# ML estimates (not calculations)

With an ML model of a dielectric-dependent hybrid with spin–orbit coupling, we obtain for the NaSbO3/YScO3 heterojunction, pseudomorphic on SrTiO3(001) (remark: this method failed a lab check) a CBO (YScO3 − NaSbO3) of 3.95 eV.
Calculations on the β-(AlxGa1−x)2O3 (x = 0.25)/β-AlInxGa1−xO3 (x = 0.5) heterojunction, pseudomorphic on β-AlIn0.5Ga0.5O3(001) with an ML model of a dielectric-dependent hybrid with spin–orbit coupling (remark: this method failed a lab check) yield a CBO (β-AlIn0.5Ga0.5O3 − β-Al0.5Ga1.5O3) of -0.16 eV.
With an ML model of a dielectric-dependent hybrid with spin–orbit coupling, we obtain for the SrxPb1−xSnO3 (x = 0.5)/NaSbO3 heterojunction, pseudomorphic on LaScO3(001) (remark: this method failed a lab check) a CBO (NaSbO3 − Sr0.5Pb0.5SnO3) of -1.63 eV.
With an ML model of a dielectric-dependent hybrid with spin–orbit coupling, we obtain for the Ba0.5Sr0.5Sn0.5Ti0.5O3/SrHfO3 heterojunction, pseudomorphic on Ba0.5Ca0.5Hf0.75Ge0.25O3(001) (remark: this method failed a lab check) a CBO (SrHfO3 − Ba0.5Sr0.5Sn0.5Ti0.5O3) of 1.18 eV.
Calculations on the BiScxIn1−xO3 (x = 0.5)/Ca0.5Pb0.5Hf0.75Ti0.25O3 heterojunction, pseudomorphic on KTa0.5Nb0.5O3(001) with an ML model of a dielectric-dependent hybrid with spin–orbit coupling (remark: this method failed a lab check) yield a CBO (Ca0.5Pb0.5Hf0.75Ti0.25O3 − BiSc0.5In0.5O3) of 0.04 eV.
With an ML model of a dielectric-dependent hybrid with spin–orbit coupling, we obtain for Ba0.5Sr0.5ZrO3/PbTiO3 on BaTiO3(001) (remark: this method failed a lab check) a CBO (PbTiO3 − Ba0.5Sr0.5ZrO3) of -1.63 eV.
Calculations on the SrTiO3/BaxCa1−xTiO3 (x = 0.5) heterojunction, pseudomorphic on Sr0.5Ca0.5GeO3(001) with an ML model of a dielectric-dependent hybrid with spin–orbit coupling (remark: this method failed a lab check) yield a CBO (Ba0.5Ca0.5TiO3 − SrTiO3) of -0.09 eV.
With an ML model of a dielectric-dependent hybrid with spin–orbit coupling, we obtain for BaSn0.5Ti0.5O3/BaZr0.75Ti0.25O3 on BaTiO3(001) (remark: this method failed a lab check) a CBO (BaZr0.75Ti0.25O3 − BaSn0.5Ti0.5O3) of -0.56 eV.